A fitted model's guesses (not simulated directly)

[ML-r²SCAN] SrAgP3O9 (space group P212121), neutral P vacancy, P-rich: defect formation energy = 9.57 eV
[ML-r²SCAN+rVV10] amorphous Ge9Se31Te60 (remark: a learned potential made the glass): volumetric mass density = 5.23 g cm⁻³